Surrogate-model predictions

ML-predicted HSE06 run on diamond-cubic Ge (Fd-3m), In on Ge's site next to Ti on Ge's site finished: binding energy for all-neutral constituents = 0.02 eV
ML-predicted HSE06 run on monoclinic HfO2, As on Hf's site next to In on Hf's site finished: defect-pair binding energy for As_Hf(-3) + In_Hf(-1) → As_Hf–In_Hf(-4) = -0.38 eV